Estimated by a model fitted to DFT

Calculations on a Ba$_{2}$ZnAs$_{2}$ (110) (Ibam)/Na$_{2}$O (111) (Fm-3m) junction with ML-estimated r²SCAN+rVV10 yield a W$_{sep}$ of 0.48 J/m². Calculations on Cu3Au(111) on Pb-ended PbTiO3(100) (tetragonal perovskite structure) with ML-estimated r²SCAN+rVV10 (remark: this method failed a lab check: a work of adhesion's change between two substrates) yield a W$_{sep}$ of 0.75 J/m². Calculations on Pbca PdSe2(001) on F-43m AlAs(100) with ML-estimated r²SCAN+rVV10 yield a W$_{sep}$ of 0.63 J/m². With ML-estimated r²SCAN+rVV10, we obtain for a Nb$_{2}$AlC (10-10) (P6$_{3}$/mmc)/SnO$_{2}$ (100) (P4$_{2}$/mnm) junction (remark: this method failed a lab check: work of separation) a W$_{sep}$ of 2.24 J/m². Calculations on a ScSe (100) (Fm-3m)/LaBi (100) (Fm-3m) junction with ML-estimated r²SCAN+rVV10 yield a W$_{sep}$ of 0.5 J/m². With ML-estimated r²SCAN+rVV10, we obtain for R3c BiFeO3(11-20) on Cmcm Sr2Ta2O7(010) a W$_{sep}$ of 1.14 J/m². Calculations on a LaNi$_{2}$ (110) (Fd-3m)/Cd (0001) (P6$_{3}$/mmc) junction with ML-estimated r²SCAN+rVV10 yield a W$_{sep}$ of 2.01 J/m². With ML-estimated r²SCAN+rVV10, we obtain for a PtGe$_{2}$ (101) (Pnnm)/CaTe (100) (Fm-3m) junction (remark: this method failed a lab check: work of separation) a W$_{sep}$ of 1.02 J/m².